Surrogate-model predictions

Q: What does ML-predicted r²SCAN+rVV10 give for vanadium monoboride (001) grown on barium ditelluride (101) (remark: this method failed a lab check: work of separation)?
A: The work of separation is 1.95 J m⁻².

Q: What does ML-predicted r²SCAN+rVV10 give for potassium(110) bonded to rutile-structured germanium dioxide (100) (remark: this method failed a lab check: a work of adhesion's change between two substrates)?
A: The work of separation is 1.11 J m⁻².

Q: What does ML-predicted r²SCAN+rVV10 give for P6/mmm MgB2(10-11) on Pnma GeSe(100) (remark: this method failed a lab check: work of separation)?
A: The work of separation is 0.98 J m⁻².

Q: What does ML-predicted r²SCAN+rVV10 give for LaCuO3(10-14) grown on SrMg2Sb2(10-11) (remark: this method failed a lab check: work of separation)?
A: The work of separation is 1.64 J m⁻².